Estimates from a network trained on simulations for known or invented materials:

## Li₂Si₃Sn₃B₂O₁₆ (P1), point defect Siᵢ, at the chemical potential limit most favorable to the defect
ML-r²SCAN with HSE06 band edges results
remark: further charges may be stable
formation energy with Fermi level in mid gap: 3.16 eV